# Properties predicted by machine learning for possibly hypothetical materials (not simulated directly)

Calculations on potassium tantalate/lead metastannate grown on LaAl0.5Ga0.5O3(001) with an ML model of a dielectric-dependent hybrid+SOC (remark: this method failed a lab check) yield an electron barrier from the first layer into the second of 0.17 eV.
With an ML model of a dielectric-dependent hybrid+SOC, we obtain for Bi0.5Y0.5ScO3/lead titanate grown on SrHf0.25Ti0.75O3(001) (remark: this method failed a lab check) an electron barrier from the first layer into the second of -1.66 eV.
With an ML model of a dielectric-dependent hybrid+SOC, we obtain for barium stannate/bismuth scandate grown on SrSnO3(001) (remark: this method failed a lab check) an electron barrier from the first layer into the second of 1.43 eV.
Calculations on Ba0.5Pb0.5Hf0.25Sn0.75O3/LaInO3 on BaSnO3(001) with an ML model of a dielectric-dependent hybrid+SOC (remark: this method failed a lab check) yield an electron barrier from the first layer into the second of 0.64 eV.